# Estimates from a network trained on simulations for known or invented materials

ML-DFT-r2SCAN predicts that Sr5Sn2Sb3Pd20Pt3Au2 in Immm, orthorhombic has a formation energy of -0.56 eV/atom.
ML-r²SCAN+rVV10 with HSE06 band edges predicts that Ti(0001) in contact with TiO2-terminated cubic perovskite-type BaTiO3(001) has an electron barrier of -0.11 eV.
ML-HSE06 + spin-orbit coupling gives an In0.625Ga0.375As0.5625P0.4375/Al0.375Ga0.625As0.375Sb0.625 heterostructure, strained to GaSb (001) (remark: this method failed a lab check) an electron barrier from the first layer into the second of 0.65 eV.
ML-r²SCAN+rVV10 predicts that non-crystalline aluminum silicon boron oxynitride (Al0.81Si0.11B0.08O0.843N0.474) (remark: a learned potential made the glass) has a formation energy of -2.41 eV/atom.
ML-DFT-HSE06 predicts that a Se substitutional on B (Se_B) in B2O3 in C2/m, monoclinic (remark: further charges may be stable) has a transition level above valence band (+1/0) of 3.82 eV.
ML-DFT-r2SCAN gives a (1 0 0)-oriented TaTi4N surface in C2/c, monoclinic an adsorption energy of F by r2SCAN of -3.05 eV.
ML-DFT-r2SCAN gives Na4P2PdS9 in Ccce, orthorhombic (300 K) an isotopically pure lattice thermal conductivity of 0.54 W/(m K).
ML-DFT-r2SCAN predicts that CaGa2Te4 in I-4 has a mean lattice thermal conductivity with one isotope of each element at 300 K by the Boltzmann equation in r2SCAN of 0.65 W/(m K).